Surrogate-model predictions

Crystal & Functional & Remark & Work of separation W$_{sep}$ [J/m²] \\
\hline
spinel MgSc$_{2}$S$_{4}$(110)/orthorhombic Rb$_{2}$S$_{3}$(100) stack & estimated r2SCAN+rVV10 & - & 0.81 \\
cubic YB$_{6}$(110)/β-Mo$_{2}$N(001) stack & estimated r2SCAN+rVV10 & - & 3.14 \\
P4/nmm NaMgAs(001) on Ibam SiS2(010) & estimated r2SCAN+rVV10 & - & 0.22 \\
Fm-3m Ag(100) on P63/mmc BaAgP(10-10) & estimated r2SCAN+rVV10 & this method failed a lab check: work of separation & 1.02 \\
tetragonal Zr$_{3}$Ge(100)/L12 NbRh$_{3}$(100) stack & estimated r2SCAN+rVV10 & - & 4.58 \\
rhombohedral Bi$_{2}$Te$_{3}$(0001)/perovskite KTaO$_{3}$(110) stack & estimated r2SCAN+rVV10 & - & 0.31 \\
cubic FeCo(110)/cubic Ca(111) stack & estimated r2SCAN+rVV10 & - & 2.62 \\
Cr(110) coating on VSi$_{2}$(0001) & estimated r2SCAN+rVV10 & this method has passed no lab check, and failed one on pairs that react & 4.71 \\
Fm-3m Ca(100) on F-43m GaAs(100) & estimated r2SCAN+rVV10 & this method failed a lab check: work of separation & 3.22 \\
Im-3m Li(111) on Cmcm TiSi2(001) & estimated r2SCAN+rVV10 & - & 1.78 \\
Pbcn V2C(010) on P63/mmc V2AlC(0001) & estimated r2SCAN+rVV10 & - & 5.18 \\
P6/mmm TiB2(0001) on Pmc21 AlInN2(100) [wurtzite (11-20)] & estimated r2SCAN+rVV10 & this method failed a lab check: work of separation & 4.11 \\
orthorhombic Pd$_{2}$B(010)/trigonal ZrSe$_{2}$(0001) stack & estimated r2SCAN+rVV10 & this method failed a lab check: work of separation & 0.96 \\
fcc Cu(110)/cubic YZn(111) stack & estimated r2SCAN+rVV10 & - & 3.05 \\
hexagonal Zr$_{5}$Si$_{3}$(10$\bar{1}$0)/cubic AlP(110) stack & estimated r2SCAN+rVV10 & this method failed a lab check: work of separation & 2.55 \\
AlB2-type ThNi$_{2}$(0001)/fcc Pb(100) stack & estimated r2SCAN+rVV10 & - & 2.38 \\
D88 Ti$_{5}$Si$_{3}$(10$\bar{1}$1)/β′-NbRu(101) stack & estimated r2SCAN+rVV10 & - & 4.26 \\
orthorhombic Ru$_{5}$Si$_{3}$(100)/hexagonal Ru(10$\bar{1}$1) stack & estimated r2SCAN+rVV10 & - & 5.2 \\
orthorhombic ScGe$_{2}$(021)/cubic LaRu$_{2}$(110) stack & estimated r2SCAN+rVV10 & - & 3.45 \\
orthorhombic ScAlO$_{3}$(100)/cubic BeS(100) stack & estimated r2SCAN+rVV10 & - & 1.63 \\
orthorhombic PbZrO$_{3}$(100)/cubic Cu$_{3}$TaSe$_{4}$(110) stack & estimated r2SCAN+rVV10 & - & 0.55 \\
L12 NbIr$_{3}$(111)/cubic Ca$_{3}$SnO(110) stack & estimated r2SCAN+rVV10 & this method failed a lab check: work of separation & 2.06 \\
I41md NbP(001) on Pm-3n Cr3Si(100) & estimated r2SCAN+rVV10 & - & 4.45 \\
P63mc MoN(11-20) on Cm ScAl3N4(010) [wurtzite (11-20)] & estimated r2SCAN+rVV10 & this method failed a lab check: work of separation & 2.84 \\
Pm-3m HfRu(100) on P63/mmc MnSb(10-10) & estimated r2SCAN+rVV10 & - & 2.93 \\
cubic LiZn(100)/CrB-type NiB(010) stack & estimated r2SCAN+rVV10 & - & 2.97 \\
rhombohedral Ge$_{4}$As$_{2}$Te$_{7}$(0001)/cubic Cs$_{2}$PbCl$_{6}$(110) stack & estimated r2SCAN+rVV10 & - & 0.29 \\
C2/m Ni3Sn4(001) on Fm-3m YP(100) & estimated r2SCAN+rVV10 & - & 1.24 \\
fcc Pd(111)/tetragonal Sn(110) stack & estimated r2SCAN+rVV10 & - & 3.13 \\
monoclinic Pt$_{3}$Si(110)/layered antiperovskite Na$_{4}$OI$_{2}$(001) stack & estimated r2SCAN+rVV10 & this method failed a lab check: work of separation & 0.6 \\
R-3m PtCoO2(0001) on Im-3m K(111) & estimated r2SCAN+rVV10 & - & 2.83 \\
orthorhombic NbB(010)/cubic TiN(100) stack & estimated r2SCAN+rVV10 & - & 2.57 \\